Machine-learning estimates, not calculations

With ML-estimated HSE06, we obtain for F_i carrying total charge +1 in AlAs (zinc-blende) a hopping barrier for long-range diffusion of 2 eV.
With ML-predicted HSE06, we obtain for the Li interstitial and an interstitial N atom side by side in 4H-SiC a fixed-charge binding energy for Li_i(+1) + N_i(+1) → Li_i–N_i(+2) of 0.34 eV.
With ML-predicted HSE06, we obtain for the Sn_Ga-Cr_i complex in InGaZnO4 (P2/m) (an ordered alloy) a complex binding energy, Sn_Ga(+1) + Cr_i(0) → Sn_Ga–Cr_i(+1) of 0.12 eV.
Calculations on Sr on Hf's site next to interstitial Fe in monoclinic HfO2 with estimated HSE06 yield a binding energy of the neutral pair of 4.95 eV.